Task: estimate the ML-r²SCAN+U result for the Fe–Ba antisite pair in Ba<sub>4</sub>Fe<sub>6</sub>O<sub>13</sub> [I-43m, no. 217] (charge: 0).
Answer: energy to exchange two nearby atoms 3.8 eV

Q: What does ML-r2SCAN meta-GGA give for the Cr–B antisite pair in Be<sub>4</sub>Cr<sub>9</sub>B<sub>12</sub>Mo<sub>12</sub>Au<sub>3</sub> [Fmm2, no. 42] (charge: 0)?
A: The energy to exchange two nearby atoms is 1.9 eV.

Q: What does ML-r2SCAN meta-GGA give for the Zn–C antisite pair in Ta<sub>4</sub>AuZnC<sub>2</sub> [P-6m2, no. 187] (charge: 0)?
A: The energy to exchange two nearby atoms is 3.1 eV.

Q: What does ML-r2SCAN meta-GGA give for Ga and Zn on each other's sites in SrZn5Ga4PdRu [Pmma] (charge: 0)?
A: The energy to exchange two nearby atoms is 0.1 eV.

Task: estimate the ML-r²SCAN+U result for the Mo–Fe antisite pair in Fe<sub>2</sub>MoO<sub>5</sub> [Pnma, no. 62] (charge: 0).
Answer: energy to exchange two nearby atoms 1.6 eV

Task: estimate the ML-r2SCAN meta-GGA result for the Ga–Y antisite pair in Ni<sub>8</sub>GaY<sub>7</sub> [P-1, no. 2] (charge: 0).
Answer: energy to exchange two nearby atoms 1.7 eV

Task: estimate the ML-r2SCAN meta-GGA result for Nb and Ac on each other's sites in AcNb3O6 [R-3] (charge: 0).
Answer: energy to exchange two nearby atoms 5.4 eV

Task: estimate the ML-r2SCAN meta-GGA result for the Cu–Ag antisite pair in Cu<sub>4</sub>AgZn<sub>2</sub> [Immm, no. 71] (charge: 0).
Answer: energy to exchange two nearby atoms 0.0 eV